Rough figures, taken from calculations and perturbed at random.

For a B-for-Si substitution next to a C interstitial (B(Si)–C(i)) in 4H-SiC (#186), the binding energy (positive if they attract) (Fermi level at the valence band's top) expected from approximate HSE06 is about 3.72 eV.
Based on approximate r2SCAN, the upper bound on the migration barrier (in all three dimensions) for migration of the Be interstitial in rutile GeO2 (q=+2) is estimated at about 2.02 eV.
Turning to the GaP/Si(001) heterojunction with C replacing an interfacial Si atom (1.69×10¹⁴ per cm²), the approximate HSE06 segregation energy (from the interior of Si) amounts to -0.4 eV.
If you need the segregation energy (from the interior of Si) for Ga incorporated on Ge or Si sites at the boundary between the Si0.5Ge0.5 layer and the underlying Si(111) (1.95×10¹⁴ per cm²) (remark: the alloy is an ordered stand-in), approximate HSE06 gives about -0.3 eV.
For the transition level below conduction band (+3/+1) for a C-for-O substitution next to a F-for-O substitution (CO–FO) in alpha-quartz SiO2 (#154) (remark: the host may rearrange around C_O–F_O(+3); C_O–F_O(+3) may not be converged; C_O–F_O(+1) has rearranged away from the named sites), the approximate HSE06 value is 6.54 eV.
The value we adopt for the approximate r2SCAN+rVV10 with HSE06 band edges valence offset (film less substrate) of tetragonal AlInAs2 (112) [zincblende (110)] grown on rhombohedral Ba2BiSbO6 (11-20) is about 1.49 eV.
In this work, the partition energy (inside Ge less inside Si) for C in place of Ge or Si at the interface of Ge on Si(111) (1.95×10¹⁴ per cm²) at the approximate HSE06 level is about 0.2 eV.
According to approximate r2SCAN, the segregation energy (from the interior of Si) for In incorporated on Ge or Si sites at the boundary between the Si0.75Ge0.25 layer and the underlying Si(110) (1.19×10¹⁴ per cm²) (remark: the alloy is an ordered stand-in) equals 0.0 eV.
What does approximate HSE06 give for the transition level below conduction band (0/-1) of an O-for-S substitution next to a vacancy on the S sublattice (OS–VS) in tungstenite (WS2) (#194)? about 0.61 eV.
